1. HgGeTeO6 (space group P312): ML-r²SCAN estimated VBM–CBM gap 1.35 eV
2. YAu3S3 (space group P21): ML-r2SCAN+rVV10 estimated VBM–CBM gap 1.36 eV
3. Ga16SnBi3As12 (space group Pm): ML-r2SCAN+rVV10 estimated VBM–CBM gap 0.00 eV
4. Sr2Ca2Bi8Pd3 (space group P-3m1): ML-r2SCAN+rVV10 estimated VBM–CBM gap 0.00 eV
5. BiRh2O5 (space group Pnma): ML-r²SCAN estimated VBM–CBM gap 0.00 eV
6. ScTaSn (space group P4/nmm): ML-r²SCAN estimated VBM–CBM gap 0.00 eV
7. NaCuAl2S4 (space group Pmn21): ML-r2SCAN+D4 estimated VBM–CBM gap 2.38 eV
8. LiUNbO6 (space group P-4): ML-r²SCAN estimated VBM–CBM gap 2.33 eV
9. SiTeS (space group I212121): ML-r2SCAN+rVV10 estimated VBM–CBM gap 1.59 eV
10. InGe5N7 (space group F-43m): ML-r²SCAN estimated VBM–CBM gap 0.24 eV
11. Ce2NiTe4 (space group P21/m): ML-r²SCAN estimated VBM–CBM gap 0.00 eV
12. Ce2NiS4 (space group P21/m): ML-GGA-PBEsol estimated VBM–CBM gap 0.00 eV
13. ordered ZnSn0.5Si0.5N2 (space group Pc): ML-r²SCAN estimated VBM–CBM gap 1.92 eV
14. LaMgCdAuO6 (space group R3): ML-r²SCAN estimated VBM–CBM gap 1.99 eV
15. La6Mn3Cr9Ge14Ru27 (space group P1): ML-r²SCAN estimated VBM–CBM gap 0.00 eV
16. Zr6CN5 (space group C2/m): ML-r²SCAN estimated VBM–CBM gap 0.00 eV